Surrogate-model predictions

ML-predicted r2SCAN+rVV10 gives P63/mcm Zr5Si3(10-10) on Pa-3 MgTe2(110) (remark: this method failed a lab check: work of separation) a work of separation of 2.4 J/m². ML-predicted r2SCAN+rVV10 gives ZnIn2Te4 (100) [I-4] covered by ScNiSb (110) [F-43m] a work of separation of 1.2 J/m². ML-predicted r2SCAN+rVV10 gives Pm-3m HoHg(111) on Fm-3m DyH2(110) a work of separation of 1.7 J/m². ML-predicted r2SCAN+rVV10 predicts that Pb3O4 (100) [Pbam] covered by Bi2MgO6 (110) [P4_2/mnm] has a work of separation of 0.9 J/m². ML-predicted r2SCAN+rVV10 predicts that Sb (0001)/ZnWO4 (010) (remark: this method failed a lab check: a work of adhesion's change between two substrates) has a work of separation of 0.3 J/m². ML-predicted r2SCAN+rVV10 predicts that LaCuOSe (100) [P4/nmm] covered by In (101) [I4/mmm] (remark: this method failed a lab check: work of separation) has a work of separation of 0.7 J/m². ML-predicted r2SCAN+rVV10 gives Rh (100) [Fm-3m] covered by PrPt2 (110) [Fd-3m] a work of separation of 4.2 J/m². ML-predicted r2SCAN+rVV10 gives GdAlO3 (110) [Pnma] covered by Cu3Ge (100) [Pmmn] (remark: this method failed a lab check: work of separation) a work of separation of 0.8 J/m². ML-predicted r2SCAN+rVV10 predicts that InGaP2 (112) [P-4m2] [zincblende (110)] covered by LaBi (100) [Fm-3m] (remark: this method failed a lab check: work of separation) has a work of separation of 0.8 J/m². ML-predicted r2SCAN+rVV10 predicts that Pd2Ge (10-10) [P-62m] covered by Hf3Si2 (100) [P4/mbm] has a work of separation of 4.4 J/m². ML-predicted r2SCAN+rVV10 gives MgWO4 (010) [P2/c] covered by IrO2 (100) [P4_2/mnm] (remark: this method failed a lab check: work of separation) a work of separation of 1 J/m². ML-predicted r2SCAN+rVV10 predicts that Na2O (111) [Fm-3m] covered by Ca (110) [Fm-3m] (remark: this method failed a lab check: work of separation) has a work of separation of 0.8 J/m². ML-predicted r2SCAN+rVV10 predicts that LaGa2 (0001) [P6/mmm] covered by Mo (100) [Im-3m] has a work of separation of 3.7 J/m². ML-predicted r2SCAN+rVV10 predicts that Zr3AlN (001) [Cmcm] covered by NbSe2 (0001) [P6_3/mmc] has a work of separation of 2.5 J/m². ML-predicted r2SCAN+rVV10 predicts that Cu3Au (111)/YB-terminated YB2 (11−21) (remark: this method has passed no lab check, and failed one on pairs that react) has a work of separation of 2.8 J/m². ML-predicted r2SCAN+rVV10 predicts that HfB2 (10-11) [P6/mmm] covered by Y2C (0001) [R-3m] has a work of separation of 2.8 J/m². ML-predicted r2SCAN+rVV10 predicts that Amm2 BaTiO3(100) on Pm-3m SrTiO3(110) has a work of separation of 1.5 J/m². ML-predicted r2SCAN+rVV10 predicts that Rh2P (110) [Fm-3m] covered by Pd4S (100) [P-42_1c] has a work of separation of 3.1 J/m². ML-predicted r2SCAN+rVV10 gives Ho2O3 (110) [Ia-3] covered by GaSb (110) [F-43m] a work of separation of 0.5 J/m². ML-predicted r2SCAN+rVV10 predicts that Pm-3m CuAu3(100) on Cmcm Hf3AlN(001) has a work of separation of 3.7 J/m². ML-predicted r2SCAN+rVV10 predicts that ZnSnSb2 (100) [I-42d] covered by MgF2 (110) [P4_2/mnm] has a work of separation of 0.2 J/m². ML-predicted r2SCAN+rVV10 predicts that TiN (001)/LaInO3 (010) (remark: this method failed a lab check: a work of adhesion's change between two substrates) has a work of separation of 2.5 J/m². ML-predicted r2SCAN+rVV10 predicts that AgLaOS (001) [P4/nmm] covered by Ge (110) [Fd-3m] has a work of separation of 1.3 J/m². ML-predicted r2SCAN+rVV10 gives CaZn2P2 (0001) [P-3m1] covered by Li3Sb (111) [Fm-3m] a work of separation of 0.9 J/m².